InAs–In0.5Al0.5As0.5P0.5 heterointerface, (110) orientation, at the in-plane lattice constant of Ge / ML-HSE06+SOC (remark: this method failed a lab check) / valence band offset (first layer relative to the second layer): 0.77 eV
amorphous SiO2/HfO2 with a mixed-oxide dipole layer (50% Mg, 50% Pm) / ML-r²SCAN (remark: a learned potential made the glass; this method failed a lab check; the HfO2 is largely crystalline) / threshold voltage shift: -0.460 V
Zn2GeAs3 (Cc, no. 9) / ML-r²SCAN / intraband plasma frequency: 3.29 eV
Lu7InPd9S20 (P-1, no. 2) / ML-r²SCAN / K_0: 83 GPa
Hf2Si on AlGaN2(000-1) / ML-r²SCAN with HSE06 band edges (remark: this method failed a lab check) / barrier height Φ_Bn: 1.54 eV
Ba2OS (21-34) (R-3m, no. 166), from the bulk band edges / ML-HSE06 / VBM depth below vacuum: 4.35 eV
PbGeO3/KTa0.75Nb0.25O3 on PbSnO3(001) / an ML model of a dielectric-dependent hybrid+SOC (remark: this method failed a lab check) / conduction band offset (second layer relative to the first layer): 1.62 eV
Cs3NbSn2S6 (C2/m, no. 12) / ML-r²SCAN+rVV10 / predicted bandgap: 0.33 eV
C12H9IF2V2O4 (P-1) / ML-r²SCAN+rVV10 / electron band mass: 15.8 mₑ
zinc rhodium oxide (ZnRh2O4) (Fd-3m, no. 227), H interstitial defect / ML-DD-RSH-CAM (remark: further charges may be stable) / ε(+/0) − E_v: 2.32 eV
Si (111)/CoAs interface / ML-r²SCAN with HSE06 band edges (remark: this method failed a lab check) / barrier height Φ_Bn: 0.51 eV
non-crystalline Fe0.59W0.05B0.36 / ML-r²SCAN (remark: a learned potential made the glass) / mass density ρ_m: 7.97 g/cc
BaTaSi (201) (P2_1/m, no. 11) / ML-r²SCAN+rVV10 / specific surface energy: 0.65 J m-2
amorphous Ta83P17 / ML-r²SCAN (remark: a learned potential made the glass) / mass density ρ_m: 14.92 g/cc
magnesium tungstate (MgWO4) (P2/c, no. 13), (010) surface plane / ML-RPBE / OH adsorption energy using the revised PBE functional of Hammer, Hansen and Nørskov: 2.17 eV
Li3Al6Ag2Pd3Pt2 (R3m, no. 160) / ML-PBEsol / electrical resistivity at 300 K: 9.2 uOhm cm